## Ba4LaHf4ZrIn6 in Fmm2
ML-DFT-r2SCAN results
formation energy: -0.30 eV/atom

## O8TeZr3 in P-1, antisite Zr on the O sublattice (ZrO)
ML-DFT-HSE06 results
remark: further charges may be stable
E(0/+) - E_VBM: 3.02 eV

## CaGa2Te10Y5(111) surface in Pm
ML-DFT-r2SCAN results
surface energy per unit area: 0.40 J/m²

## S19Se45Si36 glass
ML-DFT-r2SCAN results
remark: a learned potential made the glass
εs: 5.66

## Al5C3P in P63mc, interchange of one C atom and one P atom, charge: 0
ML-DFT-r2SCAN results
E_f (close antisite pair): 0.95 eV

## ZnBe2Se3 in Cc, (010) surface
an ML model of the study of adsorption in HSE06+D4 (starting from r2SCAN+rVV10's structures) results
energy change on sulfur adsorption using the HSE06 hybrid functional with Grimme's D4 dispersion: 0.55 eV

## Fm-3m SrTe(100) on Pa-3 RuTe2(100)
ML-r2SCAN+rVV10 with HSE06 band edges results
valence band offset of the film with respect to the substrate: 0.15 eV

## amorphous Al65Si22Y13 oxide
an ML model of a learned potential results
mass per unit volume: 3.10 g cm⁻³

## Ba5O14PdZr4(001) surface in P4/m
ML-r2SCAN+rVV10 results
valence band maximum below the vacuum level: 3.66 eV

## GaY3(21-30) surface in P63/mmc
ML-DFT-r2SCAN results
electron work function: 3.04 eV

## Al2S2IF in Cm
ML-r2SCAN+rVV10 results
hole eff. mass: 0.91 m_e

## amorphous ZrO2/largely disordered Ga3Ru interface
ML-DFT-r2SCAN results
remark: a learned potential made the glass
work of separation with slabs frozen at the interface geometry: 1.12 J/m²

## CaGe2Ni4 in I4/mcm, interchange of one Ni atom and one Ge atom, charge: 0
ML-DFT-r2SCAN results
E_f (close antisite pair): 1.59 eV

## P63mc MgTe(10-10) on Pnma SnS(100)
ML-r2SCAN+rVV10 with HSE06 band edges results
valence band offset of the film with respect to the substrate: -0.63 eV

## ytterbium diiodide in P-3m1
ML-r2SCAN+rVV10 results
remark: without LO-TO splitting
highest optical phonon frequency at Γ: 129 1/cm

## HfMn3Co4Se12 in R-3m
ML-r2SCAN+rVV10 results
shear modulus μ: 31.4 GPa